Output of a DFT surrogate for known or invented materials (not simulated directly):

a-Ge22Sb28Te20Se30 by ML-DFT-HSE06 (remark: a learned potential made the glass) → predicted gap without tail states 1.45 eV
a-Al0.63Si0.37O1.444N0.16 by ML-DFT-r2SCAN (remark: a learned potential made the glass) → predicted gap with tail states 3.75 eV
a-Ge15As44Te18Se23 by ML-r²SCAN+D3 (remark: a learned potential made the glass) → predicted gap without tail states 1.28 eV
a-Si12Te88 by ML-DFT-HSE06 (remark: a learned potential made the glass) → predicted gap without tail states 1.30 eV
amorphous Si61Zn39 oxynitride with 12% N by ML-DFT-HSE06 (remark: a learned potential made the glass) → predicted gap with tail states 4.15 eV
a-Ga7Ge17Si24Se52 by ML-r²SCAN+D3 (remark: a learned potential made the glass) → predicted gap without tail states 1.73 eV
amorphous As65Ta35 oxide by ML-DFT-HSE06 (remark: a learned potential made the glass) → predicted gap with tail states 4.51 eV
a-Si70Te10Se20 by ML-DFT-HSE06 (remark: a learned potential made the glass) → predicted gap without tail states 1.92 eV
amorphous Si12Ga5Te77Se6 by ML-DFT-HSE06 (remark: a learned potential made the glass) → predicted gap without tail states 1.38 eV
amorphous 96SiO2·3TiO2·1La2O3 by ML-DFT-HSE06 (remark: a learned potential made the glass) → predicted gap with tail states 5.74 eV
amorphous 42.4La2O3-48.5SiO2-9.1Al2O3 (mol%) by ML-DFT-HSE06 (remark: a learned potential made the glass) → predicted gap with tail states 5.51 eV
amorphous Ta45Si41Mg14 oxynitride with 20% N by ML-DFT-HSE06 (remark: a learned potential made the glass) → predicted gap with tail states 3.70 eV